crystal & symmetry & system & method & remark & result \\
\hline
ZrC(100) contact to single-layer TiS3 & - & - & ML-r2SCAN+rVV10 with HSE06 band edges & this method failed a lab check & n-SBH 0.17 eV \\
Hf6PdZn2 & #189 & - & ML-DFT-r2SCAN & - & ħω_p 3.43 eV \\
Sr4Pd4O11 & #1 & - & ML-DFT-HSE06 & - & estimated energy band gap 1.99 eV \\
CaB2C6 & #38 & - & ML-DFT-r2SCAN & - & E_form -0.22 eV atom⁻¹ \\
Zn13NiPd6Ru3 & #21 & - & ML-DFT-r2SCAN & - & bulk modulus 157 GPa \\
amorphous 79Ta2O5·21Al2O3 & - & - & ML-r2SCAN+rVV10 & a learned potential made the glass & modulus of elasticity 93 GPa \\
BaAcAgS3 & #63 & - & ML-r2SCAN+rVV10 & - & G 22.9 GPa \\
Ir(110) contact to single-layer ZrSe2 & - & - & ML-r2SCAN+rVV10 with HSE06 band edges & this method failed a lab check & n-SBH 0.48 eV \\
La3Zr/a-HfO2 stack & - & - & ML-DFT-r2SCAN & a learned potential made the glass & work of separation W_sep without relaxation 3.18 J m⁻² \\
NiInAlO4 & #74 & - & ML-DFT-HSE06 & - & estimated energy band gap 3.28 eV \\
MgB4(101) (Pnma) on top of WS2(0001) (P6_3/mmc) & - & - & ML-r2SCAN+rVV10 with HSE06 band edges & - & valence band offset (MgB4 relative to WS2) 1.36 eV \\
film of Tl(0001) on B2O3(01−11) & - & - & ML-r2SCAN+rVV10 with HSE06 band edges & - & n-SBH 2.32 eV \\
NpCrCdHg4Se9 & #2 & - & ML-r2SCAN+rVV10 & - & estimated energy band gap 0.45 eV \\
ordered Mg0.5Zn0.5Te0.5Se0.5 & #88 & - & ML-r2SCAN+rVV10 & - & r2SCAN-BTE orientationally averaged lattice thermal conductivity at 300 K in the isotopically pure limit 4.3 W/m-K \\
InAs/InGaAs (56.25% In) interface (substrate: InP(110)) & - & - & ML-HSE06 + SOC & this method failed a lab check & conduction band offset (In0.5625Ga0.4375As relative to InAs) 0.08 eV \\
CaTa2O6 & #136 & Co_Ca, under the most favorable growth conditions for the defect & ML-r2SCAN with HSE06 band edges & further charges may be stable & defect formation energy E^f for a mid-gap Fermi level 0.10 eV \\
KNi2In9 (10-10) surface & #191 & - & ML-DFT-r2SCAN & - & work function φ 3.57 eV \\
LaCdAsSe4S & #4 & F_S & ML-DD-RSH-CAM & further charges may be stable & trap level Et − Ev (0/-1) 1.04 eV \\
Li2Sc3AsS4 (01-15) surface & #166 & - & ML-DFT-r2SCAN & - & IP 4.69 eV \\
Li12ZnCd2P6 & #146 & - & ML-r2SCAN+rVV10 & - & effective mass of a hole (m*h) 0.59 m₀ \\
a-Y0.7Dy0.3O1.5 on a single-layer MoS2 substrate & - & - & ML-r2SCAN with hybrid band edges & a learned potential made the glass; this method failed a lab check; 4f levels left out & conduction band discontinuity (Y0.7Dy0.3O1.5 relative to MoS2) 3.41 eV \\
amorphous 76.4Ta2O5·12.3La2O3·11.3SiO2 & - & - & ML-r2SCAN+rVV10 & a learned potential made the glass & formation energy -3.13 eV atom⁻¹ \\
ZrInZn & #164 & - & ML-DFT-r2SCAN & - & E_form -0.30 eV atom⁻¹ \\
a-Ta0.84La0.16O1.219N0.747 & - & - & ML-r2SCAN+rVV10 & a learned potential made the glass & formation energy -2.47 eV atom⁻¹ \\